# Estimates from a network trained on simulations for materials that may not exist (not simulated directly)

When Sn replacing Sb (Sn_Sb) in LaSbO₄ (lanthanum orthoantimonate) [P2₁/c, no. 14] is calculated with ML-DD-RSH-CAM (remark: further charges may be stable), the E(0/−1) - E_VBM is 2.08 eV.
When O24 Sc3 Sn1 Ta1 Y10 [P2₁/c, no. 14] is calculated with ML-r2SCAN, the ε_elec from r2SCAN is 4.16.
When a pair of Sc_P and P_Sc antisite defects in scheelite scandium phosphate (charge: 0) is calculated with ML-r2SCAN, the defect formation energy E_form of a closely spaced antisite pair is 4.79 eV.
When a pair of Ge_Ta and Ta_Ge antisite defects in Ge3 Ta5 [P6₃/mcm, no. 193] (charge: 0) is calculated with ML-r2SCAN, the defect formation energy E_form of a closely spaced antisite pair is 3.36 eV.
We ran ML-r²SCAN on a learned potential's paths on O migration by the vacancy mechanism in BaAl2O4 [Pnma] (charge: -2, path: the easiest) and found that its diffusion energy barrier is 0.58 eV.
We ran ML-r²SCAN+rVV10 with HSE06 band edges on a vacancy on the Te sublattice (V_Te) in Hf1 Mg12 S7 Se6 Te4 [Cm, no. 8] (defect formation energy minimized over growth conditions) (remark: further charges may be stable) and found that its E_form (E_F at midgap) is 0.53 eV.
We ran ML-HSE06 on the (001) surface of NiGa2Se4 [C2] (from the bulk band edges) and found that its ionization potential (IP) is 6.12 eV.
When Al2 Ga1 P3 [Cc, no. 9] is calculated with ML-r2SCAN, the hole effective mass m_h* is 0.58 mₑ.
When Al dissolved in Au at 500 K is calculated with ML-r2SCAN, the free energy of grain boundary segregation is -0.29 eV.
When O vacancy (V_O) diffusion in C₆H₁₂N₁₀O₃ [P1̄, no. 2] (ion charge: -2, path: the easiest) is calculated with ML-r²SCAN on a learned potential's paths, the diffusion energy barrier is 1.06 eV.
When the arsenopyrite-type FeAsSe (010) surface (from the bulk band edges) is calculated with ML-r²SCAN+rVV10, the ionization potential (IP) is 5.28 eV.
We ran ML-r2SCAN on a neutral I vacancy in CsP2IO8 [C2/m] (I-rich) and found that its energy of formation is 4.25 eV.
When the (010) surface of C7H4FeN3O2S2 [P-1] (from the bulk band edges) is calculated with ML-HSE06, the ionization potential (IP) is 6.38 eV.
When I-42d ZnGeP2(110) on Fm-3m Rb2O(111) is calculated with ML-r²SCAN+rVV10 (remark: this method failed a lab check), the W_sep is 0.46 J/m2.
When a-As₀.₃₉Te₀.₃₅Ge₀.₁₉Se₀.₀₇ is calculated with ML-r²SCAN+D3 (remark: a learned potential made the glass), the formation energy per atom (ΔE_f) is 0.08 eV/atom.
We ran ML-r2SCAN on amorphous aluminum silicon oxynitride (Al₀.₇₁Si₀.₂₉O₀.₇₀₆N₀.₆₂₆) (remark: a learned potential made the glass) and found that its static dielectric constant is 8.9.